Machine-learning estimates, not calculations

- wurtzite AlN (P6₃mc), Fe_Al-V_Al associate: ML-estimated hybrid DFT (HSE06) (remark: shallow levels aren't counted) (2-/-) charge transition level above the VBM 2.38 eV
- diamond-cubic Ge (Fd-3m), As on Ge's site next to Sr on Ge's site: surrogate hybrid DFT (HSE06) (remark: shallow levels aren't counted) (0/+) charge transition level above the VBM 0.18 eV
- C (Fd-3m), N_C-Cuᵢ associate: ML-predicted hybrid DFT (HSE06) pair binding energy (positive if bound) for Fermi level in the middle of the gap 1.52 eV
- c-In₂O₃, Be_In-Zr_In associate: estimated hybrid DFT (HSE06) pair binding energy (positive if bound) for (Be_In-Zr_In)[2+] from Be_In[+] + Zr_In[+] -0.06 eV
- diamond cubic Si (Fd-3m), O on Si's site next to interstitial Mn: ML-estimated hybrid DFT (HSE06) pair binding energy (positive if bound) for Fermi level in the middle of the gap 2.05 eV
- zinc-blende AlAs, migration of the gallium interstitial, singly positive: ML-predicted DFT (r2SCAN) migration barrier 1.2 eV
- InGaZnO₄ (P2/m), Ag_Zn-Ba_Zn associate, long-range-ordered alloy: ML-estimated hybrid DFT (HSE06) (remark: shallow levels aren't counted) (-/0) charge transition level above the VBM 1.05 eV
- anatase TiO₂, migration of the vanadium interstitial, triply positive: ML-predicted hybrid DFT (HSE06) migration barrier 1.27 eV